Surrogate-model predictions

With ML-r2SCAN, we obtain for Pd migration by the interstitial mechanism in ZnO [P63mc] (wurtzite, charge +2) a diffusion barrier of 1.12 eV.
With surrogate HSE06, we obtain for As hopping via vacancies in C [Fd-3m] (diamond-cubic, on C's site, paired with a vacancy of C, charge +1) a diffusion barrier of 8.67 eV.